Surrogate-model predictions

Pm-3m LaZn(110) on I222 Ag2BaSnS4(001)
functional: ML-r2SCAN+rVV10
remark: this method failed a lab check: work of separation
interface separation energy: 1.81 J/m²

HfW2(100)/hexagonal GaN(11-20) interface
functional: ML-r2SCAN+rVV10
remark: this method failed a lab check: work of separation
interface separation energy: 3.7 J/m²